Estimated by a model fitted to DFT

crystal & method & remark & ideal work of separation [J m-2] \\
\hline
B-terminated VB$_2$(0001) covered by Bi(0001) & ML-predicted r²SCAN+rVV10 & this method has passed no lab check, and failed one on pairs that react & 0.9 \\
P63mc MoN(11-20) on Pm-3m ScF3(110) & ML-predicted r²SCAN+rVV10 & this method failed a lab check: work of separation & 1.17 \\
Cmcm Ca3VN3(001) on I-42d AgGaS2(101) & ML-predicted r²SCAN+rVV10 & - & 1.38 \\
tetragonal SnO$_2$(100)/orthorhombic BeSiN$_2$(010) & ML-predicted r²SCAN+rVV10 & - & 2.81 \\
Fm-3m Ag(110) on I4/mcm BaTe2(112) & ML-predicted r²SCAN+rVV10 & this method failed a lab check: work of separation & 1.01 \\
TiSi$_2$(001) [Fddd]/CrB-type TaB(001) & ML-predicted r²SCAN+rVV10 & - & 4.57 \\
hexagonal MoC(11$\bar{2}$0)/orthorhombic IrGe(001) & ML-predicted r²SCAN+rVV10 & - & 3.19 \\
rhombohedral B$_6$P(01$\bar{1}$2)/hexagonal SrP(10$\bar{1}$0) & ML-predicted r²SCAN+rVV10 & - & 1.7 \\
hexagonal Hf$_5$Ge$_3$(10$\bar{1}$1)/tetragonal CuAl$_2$(101) & ML-predicted r²SCAN+rVV10 & - & 3.19 \\
I4/mcm V5Si3(100) on P4/mmm NbIr(100) & ML-predicted r²SCAN+rVV10 & - & 5.38 \\
hexagonal Ti$_2$AlC(0001)/rhombohedral Cs$_2$O(0001) & ML-predicted r²SCAN+rVV10 & this method failed a lab check: work of separation & 0.49 \\
WC-type MoP(10$\bar{1}$1)/orthorhombic Cu$_2$SnTe$_3$(010) & ML-predicted r²SCAN+rVV10 & - & 1.75 \\
P63/mmc Ti2GaN(0001) on P4/mmm NbRu(110) & ML-predicted r²SCAN+rVV10 & - & 5.2 \\
tetragonal VNi$_3$(001)/fcc Ag(100) & ML-predicted r²SCAN+rVV10 & - & 2.98 \\
I4/mmm TiAl3(101) on P4/mbm Hf3Si2(110) & ML-predicted r²SCAN+rVV10 & - & 3.95 \\
I-42d CdSnP2(110) on I-42d CuInSe2(110) & ML-predicted r²SCAN+rVV10 & - & 1.32 \\
fcc Cu(111)/rhombohedral RbHoSe$_2$(10$\bar{1}$1) & ML-predicted r²SCAN+rVV10 & this method failed a lab check: work of separation & 0.79 \\
cubic V$_3$Si(100)/delafossite CuCrO$_2$(1$\bar{1}$02) & ML-predicted r²SCAN+rVV10 & this method failed a lab check: work of separation & 2.14 \\
P63/mcm Sc5Ge3(0001) on P42/mnm ZnF2(100) & ML-predicted r²SCAN+rVV10 & this method failed a lab check: work of separation & 1.76 \\
bcc Na(100)/L10 MnPt(001) & ML-predicted r²SCAN+rVV10 & - & 1.72 \\
Pm-3m NdCd(100) on Pnma BaCl2(001) & ML-predicted r²SCAN+rVV10 & this method failed a lab check: work of separation & 0.71 \\
orthorhombic CoB(001)/fcc Cu(100) & ML-predicted r²SCAN+rVV10 & - & 3.71 \\
tetragonal AlInAs$_2$(100) [zincblende (110)]/tetragonal AlGaAs$_2$(112) [zincblende (110)] & ML-predicted r²SCAN+rVV10 & - & 1.88 \\
Pm-3m HoRh(100) on Fm-3m Th(111) & ML-predicted r²SCAN+rVV10 & - & 3.78 \\
Fd-3m LaNi2(110) on P63/mmc Ta3AlC2(0001) & ML-predicted r²SCAN+rVV10 & - & 3.87 \\
orthorhombic Ir$_3$Si$_4$(100)/orthorhombic PtGe(101) & ML-predicted r²SCAN+rVV10 & - & 2.83 \\
P63/mmc AlTi4N3(0001) on Fm-3m Pb(100) & ML-predicted r²SCAN+rVV10 & - & 2.54 \\
L10 MnPt(110)/tetragonal Hf$_3$Ge$_2$(110) & ML-predicted r²SCAN+rVV10 & - & 3.9 \\
trigonal Zr$_5$Te$_6$(11$\bar{2}$0)/antiperovskite K$_3$AuO(110) & ML-predicted r²SCAN+rVV10 & this method failed a lab check: work of separation & 0.92 \\
Ir(111) on HfC(001) (rock salt structure) & ML-predicted r²SCAN+rVV10 & this method has passed no lab check, and failed one on pairs that react & 3.65 \\
monoclinic NbAs$_2$(001)/monoclinic Ni$_3$Sn$_4$(100) & ML-predicted r²SCAN+rVV10 & - & 2.67 \\
cubic Fe(111)/hexagonal Zr$_3$Al$_3$C$_5$(0001) & ML-predicted r²SCAN+rVV10 & - & 2.82 \\